Machine-learning estimates, not calculations

Q: What does ML-estimated r2SCAN+rVV10 give for a tetragonal TiSb2(110)/trigonal HfS2(0001) junction (remark: this method failed a lab check: work of separation)?
A: The work of separation is 0.31 J/m2.

Task: estimate the ML-estimated r2SCAN+rVV10 result for a cubic CoAl(100)/tetragonal NbP(101) junction.
Answer: work of separation 5.09 J/m2

Task: estimate the ML-estimated r2SCAN+rVV10 result for Pnma Ru2Si(010) on Fm-3m Rb2TeCl6(110) (remark: this method failed a lab check: work of separation).
Answer: work of separation 0.78 J/m2

Task: estimate the ML-estimated r2SCAN+rVV10 result for Fd-3m Ca2Ta2O7(110) on F-43m CdSe(110).
Answer: work of separation 0.42 J/m2

Task: estimate the ML-estimated r2SCAN+rVV10 result for a tetragonal Hf3Ge2(100)/cubic Ta3Al2C(100) junction.
Answer: work of separation 4.9 J/m2

Task: estimate the ML-estimated r2SCAN+rVV10 result for a tetragonal Pt2Si(100)/monoclinic NdSe2(100) junction (remark: this method failed a lab check: work of separation).
Answer: work of separation 1.2 J/m2

Task: estimate the ML-estimated r2SCAN+rVV10 result for a face-centered cubic Pb(100)/rhombohedral Bi2Se3(0001) junction (remark: this method failed a lab check: work of separation).
Answer: work of separation 0.45 J/m2

Task: estimate the ML-estimated r2SCAN+rVV10 result for a bcc Cr(110)/tetragonal Nb3B2(111) junction.
Answer: work of separation 4.39 J/m2

Q: What does ML-estimated r2SCAN+rVV10 give for a cubic Mo3Ga(111)/body-centered cubic V(110) junction?
A: The work of separation is 4.92 J/m2.

Q: What does ML-estimated r2SCAN+rVV10 give for a L12 ThRh3(110)/hexagonal SrP(10-10) junction (remark: this method failed a lab check: work of separation)?
A: The work of separation is 2.75 J/m2.

Task: estimate the ML-estimated r2SCAN+rVV10 result for a rhombohedral Pt2Te3(0001)/B2 ThTe(111) junction.
Answer: work of separation 1.84 J/m2

Task: estimate the ML-estimated r2SCAN+rVV10 result for Im-3m Fe(110) on P21 HfZrO4(10-2) [ferroelectric hafnia (210)] (remark: this method failed a lab check: work of separation).
Answer: work of separation 1.54 J/m2

Q: What does ML-estimated r2SCAN+rVV10 give for a trigonal Ni2In3(01-11)/hexagonal GaN(10-10) junction (remark: this method failed a lab check: work of separation)?
A: The work of separation is 1.54 J/m2.

Q: What does ML-estimated r2SCAN+rVV10 give for a tetragonal NbAs(101)/face-centered cubic Au(110) junction?
A: The work of separation is 2.51 J/m2.

Task: estimate the ML-estimated r2SCAN+rVV10 result for a double perovskite Ca3WO6(001)/cubic GaP(110) junction.
Answer: work of separation 1.22 J/m2

Q: What does ML-estimated r2SCAN+rVV10 give for a tetragonal Mo5Si3(100)/cubic RuSi(100) junction (remark: this method failed a lab check: work of separation)?
A: The work of separation is 4.37 J/m2.